Estimated by a model fitted to DFT

Crystal, Method, Remark, Work of interfacial separation [J/m²]
Im-3m Ra(110) on P63/mmc Ti2GaN(0001), ML-estimated r2SCAN+rVV10, -, 1.6
P21/m Nb2Se3(10-1) on I4/mmm Sm2O2Te(103), ML-estimated r2SCAN+rVV10, this method failed a lab check: work of separation, 0.7
Fm-3m NbN(100) on Pn-3m Cu2O(110), ML-estimated r2SCAN+rVV10, this method failed a lab check: work of separation, 1.6
orthorhombic Pd7Se4 (010)/orthorhombic SrSn (010) interface, ML-estimated r2SCAN+rVV10, -, 1.9
Pm-3m HfRu(110) on R-3m MgAl2Se4(0001), ML-estimated r2SCAN+rVV10, this method failed a lab check: work of separation, 0.8
face-centered cubic Pd (100)/hexagonal ZrNi3 (10-10) interface, ML-estimated r2SCAN+rVV10, -, 4.5
FeB-type TiB (101)/SiO2 (101) [I-42d] interface, ML-estimated r2SCAN+rVV10, this method failed a lab check: work of separation, 3
orthorhombic FeSe2 (101)/rhombohedral LaCuO2 (01-12) interface, ML-estimated r2SCAN+rVV10, -, 0.6
cubic AuZn (110)/tetragonal MnAl (001) interface, ML-estimated r2SCAN+rVV10, -, 2.9
cubic Ti2C (100)/cubic CoCr2O4 (100) interface, ML-estimated r2SCAN+rVV10, this method failed a lab check: work of separation, 3.9
α-V3S (101)/wolframite-type InNbO4 (010) interface, ML-estimated r2SCAN+rVV10, this method failed a lab check: work of separation, 2.5
orthorhombic Pd2B (101)/AlB2-type ThNi2 (10-11) interface, ML-estimated r2SCAN+rVV10, -, 3.3
cubic BaTe (100)/cubic antiperovskite Sr3BiN (110) interface, ML-estimated r2SCAN+rVV10, -, 0.5
C11b TaNi2 (001)/tetragonal AgInS2 (101) interface, ML-estimated r2SCAN+rVV10, this method failed a lab check: work of separation, 2.3
P6/mmm TaB2(10-12) on Pnma Nb2C(100), ML-estimated r2SCAN+rVV10, -, 3.9
CaCu5-type YCo5 (10-10)/trigonal Ho2O2Se (01-11) interface, ML-estimated r2SCAN+rVV10, this method failed a lab check: work of separation, 2
cubic LaCd (111)/L12 PaIr3 (111) interface, ML-estimated r2SCAN+rVV10, -, 3.5
P-6m2 MoP(10-10) on Pnma Co2Si(101), ML-estimated r2SCAN+rVV10, -, 3.9
GaSe (0001) [P6_3/mmc]/monoclinic MgGeO3 (11-1) interface, ML-estimated r2SCAN+rVV10, -, 0.4
monoclinic Hf2Te (100)/cubic PrB6 (111) interface, ML-estimated r2SCAN+rVV10, -, 1.5
monoclinic Hf2Te (001)/tetragonal Ir3Si (001) interface, ML-estimated r2SCAN+rVV10, -, 2.9
hexagonal Mg (0001)/body-centered cubic Ra (100) interface, ML-estimated r2SCAN+rVV10, -, 0.8
FeB-type TiB (210)/orthorhombic CaCl2 (110) interface, ML-estimated r2SCAN+rVV10, this method failed a lab check: work of separation, 0.7
NaCl-type TbAs (100)/monoclinic HfSe3 (001) interface, ML-estimated r2SCAN+rVV10, this method failed a lab check: work of separation, 0.6